Properties predicted by machine learning for materials that may not exist.

Calculations on LiMgB4NO6 [#1] with ML-DFT-r2SCAN yield a high-frequency dielectric constant ε∞ of 2.89.
Calculations on BaMg7Cd7Ge11O37 [#2] with ML-DFT-r2SCAN yield a r2SCAN high-frequency relative permittivity of 3.47.
With ML-DFT-HSE06, we obtain for Rb2Gd8Sb4Te14S7 [#8] a high-frequency dielectric constant ε∞ of 8.3.
Calculations on ordered Ba0.5Ca0.5InFeO4 [#1] with ML-DFT-HSE06 yield a high-frequency dielectric constant ε∞ of 4.07.
With ML-DFT-HSE06, we obtain for manganese gallium oxide (Mn2Ga2O5) [#61] a high-frequency dielectric constant ε∞ of 3.61.
With ML-r2SCANh, we obtain for SrMoON2 [#33] a high-frequency dielectric constant ε∞ of 7.23.
Calculations on sodium lithium iridium hydride (Na2LiIrH6) [#164] with ML-r2SCAN and r2SCAN+rVV10 yield a high-frequency dielectric constant ε∞ of 3.08.
Calculations on strontium indium fluoride (Sr2InF7) [#14] with ML-r2SCAN0 yield a high-frequency dielectric constant ε∞ of 2.18.
With ML-HSEsol, we obtain for Ga4SiSe4 [I-4] a high-frequency dielectric constant ε∞ of 8.1.
Calculations on radium strontium cobalt oxide (RaSr2Co3O9) [#2] with ML-r2SCAN+U and HSE06 yield a high-frequency dielectric constant ε∞ of 5.14.
Calculations on RaCu3Ga2Sb2O12 [#201] with ML-r2SCAN and HSE06 yield a high-frequency dielectric constant ε∞ of 4.37.
With ML-DFT-r2SCAN, we obtain for Sn2ZnSiTe3Se [#1] a r2SCAN high-frequency relative permittivity of 13.5.
Calculations on BaSr2MgGe2O8 [#164] with ML-DFT-r2SCAN yield a high-frequency dielectric constant ε∞ of 3.31.
Calculations on Si6AsP3Se6 [Cm] with ML-DFT-r2SCAN yield a r2SCAN high-frequency relative permittivity of 6.40.
Calculations on BeHgS2 [P3m1] with ML-DFT-HSE06 yield a high-frequency dielectric constant ε∞ of 6.36.
With ML-r2SCAN and r2SCAN+rVV10, we obtain for VFePb2O6F2 [#160] a high-frequency dielectric constant ε∞ of 6.30.
Calculations on Ca3Ga3NbTi2O14 [#150] with ML-DFT-r2SCAN yield a high-frequency dielectric constant ε∞ of 4.04.
With ML-DFT-HSE06, we obtain for calcium gold oxide (CaAu2O4) [#88] a high-frequency dielectric constant ε∞ of 5.44.
Calculations on lead manganese fluoride (PbMn2F6) [#11] with ML-PBEsol+U yield a high-frequency dielectric constant ε∞ of 2.88.
With ML-r2SCAN and HSE06, we obtain for palladium ruthenium fluoride (PdRuF6) [#163] a high-frequency dielectric constant ε∞ of 3.38.
Calculations on YMoO3N [#76] with ML-HSE06, on the structure from r2SCAN yield an ion-clamped dielectric constant from the HSE06 hybrid functional of 4.75.
Calculations on calcium palladium platinum oxide (CaPdPt2O6) [#2] with ML-DFT-r2SCAN yield a high-frequency dielectric constant ε∞ of 8.1.
With ML-DFT-HSE06, we obtain for ordered Cs3Ca3Sn1.5Ge2.5Te6S3 [#65] a high-frequency dielectric constant ε∞ of 7.09.
Calculations on CaSn7S8 [R3] with ML-HSE06, on the structure from r2SCAN+rVV10 yield an ion-clamped dielectric constant from the HSE06 hybrid functional of 9.9.